Surrogate-model predictions

formula	functional	remark	ideal work of separation [J/m^2]
Pm-3m PbTiO3(110) on Pbam Pb3O4(100)	surrogate r2SCAN+rVV10	-	1.09
V$_{2}$C(010) (Pbcn) on top of InGaP$_{2}$(100) (P-4m2) [zincblende (110)]	surrogate r2SCAN+rVV10	this method failed a lab check: work of separation	2.77
RbYS$_{2}$(0001) (R-3m) on top of InN(0001)A (P6$_{3}$mc)	surrogate r2SCAN+rVV10	-	0.28
InBi(102) (P4/nmm) on top of FePt(101) (P4/mmm)	surrogate r2SCAN+rVV10	-	1.69
Ti$_{2}$AlN(10-10) (P6$_{3}$/mmc) on top of RuB$_{2}$(001) (Pmmn)	surrogate r2SCAN+rVV10	-	3.52
TaSi$_{2}$(10-10) (P6$_{4}$22) on top of Li$_{3}$Sb(110) (Fm-3m)	surrogate r2SCAN+rVV10	this method failed a lab check: work of separation	1.83
Pnma TiSi(110) on Cmcm HfGe2(010)	surrogate r2SCAN+rVV10	-	2.53
Pnma IrGe(001) on P21/c Pd7Se2(001)	surrogate r2SCAN+rVV10	-	2.84
Fm-3m PrH2(110) on Pm-3m SrTiO3(110)	surrogate r2SCAN+rVV10	this method failed a lab check: work of separation	2.01
Pm-3m TiRe(110) on P63/mmc Ti2InN(0001)	surrogate r2SCAN+rVV10	-	5.21
Pt$_{2}$Si(101) (I4/mmm) on top of Ca$_{2}$GeO$_{4}$(100) (Pnma)	surrogate r2SCAN+rVV10	this method failed a lab check: work of separation	0.8
Fm-3m ZrO2(110) on P-6m2 GaSe(0001)	surrogate r2SCAN+rVV10	-	0.47
VIr$_{3}$(111) (Pm-3m) on top of NdZn(110) (Pm-3m)	surrogate r2SCAN+rVV10	-	3.58
YB$_{12}$(100) (Fm-3m) on top of TaN(10-11) (P-62m)	surrogate r2SCAN+rVV10	-	3.31
TmIn$_{3}$(110) (Pm-3m) on top of Re(10-10) (P6$_{3}$/mmc)	surrogate r2SCAN+rVV10	-	3.25
YSi(111) (Cmcm) on top of Mo(110) (Im-3m)	surrogate r2SCAN+rVV10	-	3.37
Ibam Ti6Ge5(010) on Pm-3m TmMg(100)	surrogate r2SCAN+rVV10	-	2.81
CoB(110) (Pnma) on top of IrGe(101) (Pnma)	surrogate r2SCAN+rVV10	-	3.6
P4/mmm BaNb4O6(001) on I4/mcm KN3(001)	surrogate r2SCAN+rVV10	this method failed a lab check: work of separation	0.86
IrSi(101) (Pnma) on top of NbIr(101) (P4/mmm)	surrogate r2SCAN+rVV10	-	4.07
SrS(100) (Fm-3m) on top of NaTmS$_{2}$(10-14) (R-3m)	surrogate r2SCAN+rVV10	-	0.5
Nb(110) (Im-3m) on top of HfSiS(001) (P4/nmm)	surrogate r2SCAN+rVV10	-	2.28
ScAl$_{3}$(111) (Pm-3m) on top of CaSnF$_{6}$(11-20) (R-3)	surrogate r2SCAN+rVV10	this method failed a lab check: work of separation	1.97
Cs(111) (Im-3m) on top of W(110) (Im-3m)	surrogate r2SCAN+rVV10	-	0.85